Machine-learning estimates:

Si (110)/La3S4 interface; ML-r2SCAN meta-GGA; interface energy 1.06 J/m²
β-Ga2O3 (001)/TaRu interface; ML-r2SCAN meta-GGA; interface energy -0.25 J/m²
InP (001)/AuPb3 interface; ML-r2SCAN meta-GGA; interface energy 0.58 J/m²
AlP (110)/BaGe interface; ML-r2SCAN meta-GGA; interface energy 0.26 J/m²
InAs (110)/VB interface; ML-r2SCAN meta-GGA; interface energy 2.07 J/m²
6H-SiC (000-1)/Rh2Si interface; ML-r2SCAN meta-GGA; interface energy 1.37 J/m²
6H-SiC (0001)/PdGa interface; ML-r2SCAN meta-GGA; interface energy 1.75 J/m²
diamond (001)/RhGe interface; ML-r2SCAN meta-GGA; interface energy 4.25 J/m²
diamond (110)/ZrVSi interface; ML-r2SCAN meta-GGA; interface energy 3.49 J/m²
ZnTe (110)/ScB2 interface; ML-r2SCAN meta-GGA; interface energy 1.07 J/m²
ZnS (110)/Hf2Au interface; ML-r2SCAN meta-GGA; interface energy -0.02 J/m²
InGaP2 (001)/Ni2In interface; ML-r2SCAN meta-GGA; interface energy 0.03 J/m²
GaAs (001)/HfC interface; ML-r2SCAN meta-GGA; interface energy 0.75 J/m²
GaN (0001)/RhGa interface; ML-r2SCAN meta-GGA; interface energy 1.78 J/m²
ZnSe (110)/OsO2 interface; ML-r2SCAN meta-GGA; interface energy -0.22 J/m²
3C-SiC (001)/Sc3CoC4 interface; ML-r2SCAN meta-GGA; interface energy 1.66 J/m²